Surrogate-model predictions

[surrogate r2SCAN+rVV10] Cmmm Nb5B6(010) on I4/mmm SrGa4(101): work of interfacial separation = 3.3 J/m²
[surrogate r2SCAN+rVV10] indium arsenide (111)A on boron (10-11): work of interfacial separation = 1.9 J/m²
[surrogate r2SCAN+rVV10] aluminum antimonide (110) on KPrO₂ (10-14): work of interfacial separation = 0.6 J/m²
[surrogate r2SCAN+rVV10] cesium lead fluoride (110) on barium magnesium tungstate (110): work of interfacial separation = 1 J/m²